UAu2Ge2 (space group P4/nmm) | ML-DFT (r2SCAN) | plasma energy 2.9 eV
FeGe$_2$Y$_9$ (space group P4/mmm, no. 123) | ML-DFT (r2SCAN) | plasma energy 1.8 eV
Hf$_7$N$_8$W (space group Fm-3m, no. 225) | ML-DFT (r2SCAN) | plasma energy 6.0 eV
La5Pd2O12 (space group C2/m) | ML-DFT (r2SCAN) | plasma energy 0.6 eV
Y2NiPd (space group P21/m) | ML-DFT (r2SCAN) | plasma energy 4.1 eV
CuMn$_3$Pb$_3$Sn (space group Pm-3m, no. 221) | ML-DFT (r2SCAN) | plasma energy 4.9 eV
FeO$_{24}$Rh$_2$Ti$_8$V$_4$ (space group Cmmm, no. 65) | ML-DFT (r2SCAN) | plasma energy 0.7 eV
Ag$_2$Ga$_8$Zn (space group C2/m, no. 12) | ML-DFT (r2SCAN) | plasma energy 6.4 eV
Au$_5$Ir$_3$Sc$_2$ (space group Cmc2$_1$, no. 36) | ML-DFT (r2SCAN) | plasma energy 2.8 eV
CdLa$_3$Sb$_5$ (space group I4/mcm, no. 140) | ML-DFT (r2SCAN) | plasma energy 2.8 eV
Hf3Ti2Rh3 (space group P63/mcm) | ML-DFT (r2SCAN) | plasma energy 2.6 eV
Ga$_4$LaMo$_4$ (space group R3m, no. 160) | ML-DFT (r2SCAN) | plasma energy 2.6 eV